MgCu₄O₈ in P2₁/m, T/K = 300 by ML-r2SCAN+U => isotopically pure κph 14 W/(m K)
Ba4AgCuO6 in Cmcm, at 300 K by ML-r²SCAN => isotopically pure κph 3.2 W/(m K)
In₇GaP₈ in F-43m by ML-r2SCAN+rVV10 => average lattice thermal conductivity κL at 300 K without isotope scattering (Boltzmann transport equation, r2SCAN) 44 W/(m K)
Li2AlGaSnS6 in P-1, at 300 K by ML-r²SCAN => isotopically pure κph 4 W/(m K)
K₆CdTe₄ in P6₃mc, T/K = 300 by ML-r2SCAN+rVV10 => isotopically pure κph 0.6 W/(m K)
Pb₁₅CoTe₂₄ in P1, T/K = 300 by ML-r2SCAN+rVV10 => isotopically pure κph 0.4 W/(m K)
CaAl₂O₄ in P-1, T/K = 300 by ML-r2SCAN+U => isotopically pure κph 5 W/(m K)
Fe₃O₂F₄ in Pm by ML-r²SCAN => average lattice thermal conductivity κL at 300 K without isotope scattering (Boltzmann transport equation, r2SCAN) 5 W/(m K)
LiAg₅F₆ in C2/m, T/K = 300 by ML-r2SCAN+U => isotopically pure κph 1.0 W/(m K)
Cu₂CdSiSe₄ in I-42m by ML-r2SCAN+rVV10 => average lattice thermal conductivity κL at 300 K without isotope scattering (Boltzmann transport equation, r2SCAN) 3 W/(m K)
TmFeO₃ in Pnma, T/K = 300 by ML-r2SCAN+U => isotopically pure κph 5 W/(m K)
SrAlSiN₃ in Pmn2₁, temperature: 300 by ML-r2SCAN+rVV10 => average lattice thermal conductivity κL at 300 K without isotope scattering (Boltzmann transport equation, r2SCAN) 17 W/(m K)
SrLaIO₆ in P-31c by ML-r²SCAN => average lattice thermal conductivity κL at 300 K without isotope scattering (Boltzmann transport equation, r2SCAN) 3 W/(m K)
Yb₂Mg₂₁Al₄O₃₀ in C2/m, temperature: 300 by ML-r²SCAN => average lattice thermal conductivity κL at 300 K without isotope scattering (Boltzmann transport equation, r2SCAN) 12 W/(m K)
Cu₄B₆O₁₂Se in I-43m, T/K = 300 by ML-r²SCAN => isotopically pure κph 5 W/(m K)
BeCdZn₂S₄ in I-42m by ML-r²SCAN => average lattice thermal conductivity κL at 300 K without isotope scattering (Boltzmann transport equation, r2SCAN) 12 W/(m K)